# Neural-network predictions for materials that may not exist (not calculations)

| crystal | symmetry | theory | static εr |
|---|---|---|---|
| monoclinic Mg2Sn2SbP3 | No. 5 | ML-r²SCAN and r²SCAN+rVV10 | 11.7 |
| ScSbO4 | I41/amd | ML-r2SCAN meta-GGA | 19.7 |
| tetragonal GaSbO4 (gallium antimonate) | No. 109 | ML-r2SCAN meta-GGA | 11.9 |
| monoclinic TlLu7Ta8O32 | No. 5 | ML-r²SCANh | 21.3 |